Learned estimates of DFT results:

Compound; Symmetry; System; Functional; Remark; Result
NbCu₅Ge₅BAuO₂₀; #15; -; ML-r²SCAN; -; electronic dielectric constant 4.36
TaIr on 4H-SiC(000-1); -; -; ML-r2SCAN with HSE06 band edges; this method failed a lab check; n-SBH 1.04 eV
BSiHS; #62; -; ML-r²SCAN; -; modulus of rigidity 21.7 GPa
a-Se₀.₅₈Ge₀.₂₅Mg₀.₁₇; -; -; ML-r²SCAN; a learned potential made the glass; static dielectric constant 11.1
Ag3(NTe3)2(N3); Cmc21; (010) surface, from the bulk band edges; ML-HSE; -; ionisation energy 5.10 eV
YScZr₂N₄; #166; (10-17) surface plane; ML-r²SCAN; -; surface energy per unit area 1.80 J/m2
Cu₅SnGe; #123; -; ML-r²SCAN; -; modulus of rigidity 40.0 GPa
Ag2BeGeSe4; I-4; Dy on Be's site; ML-r2SCAN with HSE06 band edges; "further charges may be stable; 4f levels left out"; (0/1−) charge transition level above the VBM 1.60 eV
In₄GeSb₂Te; #82; -; ML-DD-r2SCANH with spin-orbit coupling; -; predicted bandgap energy 0.25 eV
TiAl (101)/C-terminated Ti₃AlC (111) interface; -; -; ML-r2SCAN+rVV10; this method failed a lab check; work of separation 4.53 J/m2
Sr3In2Ga2; C2/m; (111) surface; ML-r²SCAN; -; work function Φ 2.85 eV
TlTaTeO₆; #149; (0001) surface plane, from the bulk band edges; ML-r²SCAN; -; ionisation energy 5.83 eV